Estimates for ideal, clean interfaces

- ZrIr3(100) covered by YPt2(111): ML-estimated r2SCAN+rVV10 work of interfacial separation 4.7 J/m²
- YPt2(111) covered by Zr2Ni(110): ML-estimated r2SCAN+rVV10 work of interfacial separation 4.4 J/m²
- magnesium ditelluride (100) covered by PtCoO2(0001): ML-estimated r2SCAN+rVV10 (remark: this method failed a lab check: work of separation) work of interfacial separation 3 J/m²
- InGaN2(100) [wurtzite (11-20)] covered by aluminum arsenide (110): ML-estimated r2SCAN+rVV10 work of interfacial separation 1.4 J/m²
- Hf3Te2(001) covered by YGa2(10-11): ML-estimated r2SCAN+rVV10 work of interfacial separation 0.6 J/m²
- ferroelectric orthorhombic hafnium oxide (100) covered by lanthanum oxysulfide (0001): ML-estimated r2SCAN+rVV10 work of interfacial separation 1.7 J/m²
- P-4m2 Si3Ge(112) [diamond structure (110)] on Pbcn CaNb2O6(100): ML-estimated r2SCAN+rVV10 work of interfacial separation 0.4 J/m²
- scandium vanadate (101) covered by Nb2Se(001): ML-estimated r2SCAN+rVV10 (remark: this method failed a lab check: work of separation) work of interfacial separation 1 J/m²
- copper niobium sulfide (110) covered by hexagonal gallium nitride (11-20): ML-estimated r2SCAN+rVV10 work of interfacial separation 0.9 J/m²
- Cu2CdGeTe4(001) covered by tungsten disilicide (001): ML-estimated r2SCAN+rVV10 (remark: this method failed a lab check: work of separation) work of interfacial separation 1.3 J/m²
- vanadium(110)–α-MoB-type molybdenum monoboride (112) interface: ML-estimated r2SCAN+rVV10 (remark: this method has passed no lab check, and failed one on pairs that react) work of separation (WoS) 5.4 J/m²
- ThGe(100) covered by Sb2Te(0001): ML-estimated r2SCAN+rVV10 work of interfacial separation 0.8 J/m²
- barium stannate (110) covered by lutetium monosulfide (100): ML-estimated r2SCAN+rVV10 (remark: this method failed a lab check: work of separation) work of interfacial separation 2.7 J/m²
- ferric oxide (0001) covered by KNdS2(0001): ML-estimated r2SCAN+rVV10 work of interfacial separation 0.8 J/m²
- lanthanum dihydride (111) covered by Nb3Se4(10-10): ML-estimated r2SCAN+rVV10 work of interfacial separation 1.4 J/m²
- ruthenium(0001) covered by zirconium(10-11): ML-estimated r2SCAN+rVV10 work of interfacial separation 4.9 J/m²
- Fm-3m NaCl(110) on Pnma LaScO3(100): ML-estimated r2SCAN+rVV10 work of interfacial separation 1 J/m²
- CsCuO(110) covered by FeAl3Si2(100): ML-estimated r2SCAN+rVV10 (remark: this method failed a lab check: work of separation) work of interfacial separation 0.4 J/m²
- rubidium fluoride (100) covered by diiridium phosphide (110): ML-estimated r2SCAN+rVV10 (remark: this method failed a lab check: work of separation) work of interfacial separation 0.4 J/m²
- LaMg(100) covered by NdCd(100): ML-estimated r2SCAN+rVV10 work of interfacial separation 2.1 J/m²
- zinc telluride (100) covered by titanium silicon carbide (10-12): ML-estimated r2SCAN+rVV10 (remark: this method failed a lab check: work of separation) work of interfacial separation 1.2 J/m²
- Pm-3m TmAu(110) on Pmc21 AlInN2(010) [wurtzite (10-10)]: ML-estimated r2SCAN+rVV10 (remark: this method failed a lab check: work of separation) work of interfacial separation 2.7 J/m²
- monoclinic molybdenum dioxide (100) covered by NbRh3(111): ML-estimated r2SCAN+rVV10 work of interfacial separation 2.7 J/m²
- P63/mmc Sr(10-11) on Fm-3m Cu(110): ML-estimated r2SCAN+rVV10 work of interfacial separation 2 J/m²
- zinc oxide (11-20) covered by chromium tetraboride (100): ML-estimated r2SCAN+rVV10 (remark: this method failed a lab check: work of separation) work of interfacial separation 2.8 J/m²
- Ta2AlC(0001) covered by scandium dodecaboride (111): ML-estimated r2SCAN+rVV10 work of interfacial separation 8 J/m²
- R-3m PtCoO2(01-12) on Fm-3m Rh(100): ML-estimated r2SCAN+rVV10 work of interfacial separation 3 J/m²
- NdPt2(100) covered by cobalt aluminide (100): ML-estimated r2SCAN+rVV10 work of interfacial separation 4.4 J/m²
- zirconium(0001) covered by HoRh(110): ML-estimated r2SCAN+rVV10 work of interfacial separation 3.2 J/m²
- thallium chloride (110) covered by platinum(100): ML-estimated r2SCAN+rVV10 (remark: this method failed a lab check: work of separation) work of interfacial separation 1.2 J/m²
- cadmium oxide (100) covered by Ca3SnO(100): ML-estimated r2SCAN+rVV10 work of interfacial separation 1.3 J/m²
- copper aluminum diselenide (101) covered by LuNiSb(110): ML-estimated r2SCAN+rVV10 work of interfacial separation 1.5 J/m²